Predictions of a model fitted to DFT for real and hypothetical materials

Calculations on Al3Sc(111)/N-terminated Ta2N(11−21) (ε-Fe2N structure) with ML-r2SCAN+rVV10 (remark: this method failed a lab check) yield a work of separation of 2.47 J/m².